AlSb/CdS0.875Te0.125 on GaAs0.375Sb0.625(110) by ML-HSE06+SOC (remark: this method failed a lab check) -> band offset CBM(CdS0.875Te0.125) − CBM(AlSb) -0.88 eV
junction between AlAsP (P content 25%) and AlGaP (Al content 50%) (substrate: AlP(110)) by ML-HSE06+SOC (remark: this method failed a lab check) -> band offset CBM(Al0.5Ga0.5P) − CBM(AlAs0.75P0.25) 0.33 eV
junction between InAlAs (In content 75%) and Al0.5Ga0.5As0.8125Sb0.1875 (substrate: GaAs(001)) by ML-HSE06+SOC (remark: this method failed a lab check) -> band offset CBM(Al0.5Ga0.5As0.8125Sb0.1875) − CBM(In0.75Al0.25As) 0.60 eV
CdS0.0625Se0.9375/Hg0.125Mg0.875Se0.375Te0.625 on ZnTe(001) by ML-HSE06+SOC (remark: this method failed a lab check) -> band offset CBM(Hg0.125Mg0.875Se0.375Te0.625) − CBM(CdS0.0625Se0.9375) 1.05 eV
GaAs0.25Sb0.75/Al0.9375Ga0.0625As on GaP(001) by ML-HSE06+SOC (remark: this method failed a lab check) -> band offset CBM(Al0.9375Ga0.0625As) − CBM(GaAs0.25Sb0.75) -0.11 eV
junction between InAlAs (In content 18.75%) and GaAs (substrate: In0.25Ga0.75As(001)) by ML-HSE06+SOC (remark: this method failed a lab check) -> band offset CBM(GaAs) − CBM(In0.1875Al0.8125As) -0.39 eV
junction between In0.8125Ga0.1875As0.75Sb0.25 and InAlSb (In content 6.25%) (substrate: GaSb(001)) by ML-HSE06+SOC (remark: this method failed a lab check) -> band offset CBM(In0.0625Al0.9375Sb) − CBM(In0.8125Ga0.1875As0.75Sb0.25) 1.30 eV
junction between In0.4375Ga0.5625As0.125P0.875 and InAlP (In content 31.25%) (substrate: GaAs(110)) by ML-HSE06+SOC (remark: this method failed a lab check) -> band offset CBM(In0.3125Al0.6875P) − CBM(In0.4375Ga0.5625As0.125P0.875) -0.06 eV
Si0.6875Ge0.3125/Si0.125Ge0.84375Sn0.03125 on Si0.5Ge0.5(001) by ML-HSE06+SOC (remark: this method failed a lab check) -> band offset CBM(Si0.125Ge0.84375Sn0.03125) − CBM(Si0.6875Ge0.3125) 0.36 eV
junction between InAlAs (In content 93.75%) and In0.5Al0.5As0.6875P0.3125 (substrate: InAs(110)) by ML-HSE06+SOC (remark: this method failed a lab check) -> band offset CBM(In0.5Al0.5As0.6875P0.3125) − CBM(In0.9375Al0.0625As) 0.45 eV
junction between SiGe (Ge content 75%) and Si0.125Ge0.84375Sn0.03125 (substrate: Ge(001)) by ML-HSE06+SOC (remark: this method failed a lab check) -> band offset CBM(Si0.125Ge0.84375Sn0.03125) − CBM(Si0.25Ge0.75) 0.10 eV
junction between GaAs and AlGaP (Al content 50%) (substrate: GaP(001)) by ML-HSE06+SOC (remark: this method failed a lab check) -> band offset CBM(Al0.5Ga0.5P) − CBM(GaAs) -0.24 eV
Al0.125Ga0.875As0.375Sb0.625/Ge0.875Sn0.125 on Ge(110) by ML-HSE06+SOC (remark: this method failed a lab check) -> band offset CBM(Ge0.875Sn0.125) − CBM(Al0.125Ga0.875As0.375Sb0.625) -0.24 eV
junction between Al0.0625Ga0.9375As0.5625Sb0.4375 and AlAsSb (Sb content 68.75%) (substrate: In0.45Ga0.55As(110)) by ML-HSE06+SOC (remark: this method failed a lab check) -> band offset CBM(AlAs0.3125Sb0.6875) − CBM(Al0.0625Ga0.9375As0.5625Sb0.4375) 0.17 eV
junction between Hg0.3125Zn0.6875S0.375Te0.625 and InP (substrate: Ge(110)) by ML-HSE06+SOC (remark: this method failed a lab check) -> band offset CBM(InP) − CBM(Hg0.3125Zn0.6875S0.375Te0.625) -0.01 eV
junction between AlGaSb (Al content 75%) and InAlAs (In content 12.5%) (substrate: GaSb(001)) by ML-HSE06+SOC (remark: this method failed a lab check) -> band offset CBM(In0.125Al0.875As) − CBM(Al0.75Ga0.25Sb) -0.56 eV
Si0.125Ge0.875/Si0.96875Sn0.03125 on GaAs(001) by ML-HSE06+SOC (remark: this method failed a lab check) -> band offset CBM(Si0.96875Sn0.03125) − CBM(Si0.125Ge0.875) -0.67 eV
Si0.71875Ge0.28125/Ge on GaAs(001) by ML-HSE06+SOC (remark: this method failed a lab check) -> band offset CBM(Ge) − CBM(Si0.71875Ge0.28125) 0.49 eV
junction between AlGaAs (Al content 62.5%) and AlAs (substrate: Al0.3125Ga0.6875P(001)) by ML-HSE06+SOC (remark: this method failed a lab check) -> band offset CBM(AlAs) − CBM(Al0.625Ga0.375As) -0.23 eV
Al0.75Ga0.25As0.375P0.4375Sb0.1875/Ge on Cd0.625Mg0.375S(110) by ML-HSE06+SOC (remark: this method failed a lab check) -> band offset CBM(Ge) − CBM(Al0.75Ga0.25As0.375P0.4375Sb0.1875) -0.37 eV
junction between SiSn (Sn content 6.25%) and GeSn (Sn content 3.125%) (substrate: Si(110)) by ML-HSE06+SOC (remark: this method failed a lab check) -> band offset CBM(Ge0.96875Sn0.03125) − CBM(Si0.9375Sn0.0625) 0.14 eV
junction between AlGaAs (Al content 6.25%) and InAlP (In content 56.25%) (substrate: GaAs(001)) by ML-HSE06+SOC (remark: this method failed a lab check) -> band offset CBM(In0.5625Al0.4375P) − CBM(Al0.0625Ga0.9375As) 0.17 eV
junction between InPSb (Sb content 56.25%) and GaSb (substrate: GaSb(110)) by ML-HSE06+SOC (remark: this method failed a lab check) -> band offset CBM(GaSb) − CBM(InP0.4375Sb0.5625) 0.37 eV
junction between InP and Cd0.25Mg0.75S0.4375Se0.5625 (substrate: InP(001)) by ML-HSE06+SOC (remark: this method failed a lab check) -> band offset CBM(Cd0.25Mg0.75S0.4375Se0.5625) − CBM(InP) 0.51 eV